Estimates for ideal, clean interfaces

With surrogate r2SCAN+rVV10, we obtain for fcc Rh (110) grown on β′-TaRu (101) a work of separation of 5.39 J/m².
With surrogate r2SCAN+rVV10, we obtain for hexagonal NbN (10-10) grown on rhombohedral KNdTe$_2$ (0001) (remark: this method failed a lab check: work of separation) a work of separation of 0.43 J/m².
Calculations on C2/m TaAs2(10-1) on P63/mmc Zr(0001) with surrogate r2SCAN+rVV10 yield a work of separation of 3.27 J/m².
With surrogate r2SCAN+rVV10, we obtain for hexagonal Cr$_2$AlC (10-10) grown on tetragonal FeNi (001) a work of separation of 3.38 J/m².
Calculations on Ca-terminated CaTiO$_3$ (010) (orthorhombic perovskite structure) with an Ag (001) overlayer with surrogate r2SCAN+rVV10 (remark: this method failed a lab check: a work of adhesion's change between two substrates) yield a work of separation of 0.72 J/m².
Calculations on cubic FeRh (110) grown on orthorhombic Sr$_2$Si (001) with surrogate r2SCAN+rVV10 (remark: this method failed a lab check: work of separation) yield a work of separation of 1.97 J/m².
Calculations on P3121 GaAsO4(0001) on R-3c AlF3(0001) with surrogate r2SCAN+rVV10 yield a work of separation of 1.18 J/m².
With surrogate r2SCAN+rVV10, we obtain for Cmcm LaRh(010) on Pna21 ZnCl2(010) (remark: this method failed a lab check: work of separation) a work of separation of 1.39 J/m².